At the ML-r²SCAN level, amorphous Ag-Te-Ge (34 at.% Te and 27 at.% Ge, balance Ag) (remark: a learned potential made the glass) shows a static dielectric constant of 28.0.
At the ML-r²SCAN level, amorphous silicon aluminum phosphorus oxide (Al/(Si+Al+P) = 0.35, P/(Si+Al+P) = 0.22) (remark: a learned potential made the glass) shows a static dielectric constant of 4.58.
According to ML-r²SCAN, amorphous SiZrAlON (25.7 at.% Si, 10.7 at.% Zr, 1.9 at.% Al, 33.3 at.% O and 28.3 at.% N) (remark: a learned potential made the glass) has a static dielectric constant of 11.0.
According to ML-r²SCAN, amorphous Si39K34Al27 oxide (remark: a learned potential made the glass) has a static dielectric constant of 6.17.
According to ML-r²SCAN, amorphous HfZrON (22.9 at.% Hf, 11.8 at.% Zr, 56.8 at.% O and 8.5 at.% N) (remark: a learned potential made the glass) has a static dielectric constant of 22.6.
According to ML-r²SCAN, amorphous Se-Ge-Sb (22 at.% Ge and 8 at.% Sb, balance Se) (remark: a learned potential made the glass) has a static dielectric constant of 9.9.
At the ML-r²SCAN level, amorphous Se-Ge-In-As (18 at.% Ge, 17 at.% In and 4 at.% As, balance Se) (remark: a learned potential made the glass) shows a static dielectric constant of 13.7.
At the ML-r²SCAN level, amorphous strontium zirconium oxide (Zr/(Sr+Zr) = 0.43) (remark: a learned potential made the glass) shows a static dielectric constant of 16.2.